Mo-terminated SrMoO₃(001) covered by Cr(110); ML-r2SCAN+rVV10 (remark: this method failed a lab check); interface separation energy 2.79 J m⁻²